Rough figures, taken from calculations and perturbed at random

- polar orthorhombic HfO2, Al at a site normally held by Hf and one Ti atom in place of a host Hf atom side by side: approximate HSE06 (remark: Al_Hf–Ti_Hf(-8) may not be converged; some electrons of Al_Hf–Ti_Hf(-8) may be the host's own) thermodynamic charge transition level (-3/-8) from the valence band 5.89 eV
- 4H-CSi (P6₃mc), complex formed by vanadium substituting for Si and Mg substituting for Si: approximate HSE06 transition level above valence band (0/-1) 0.54 eV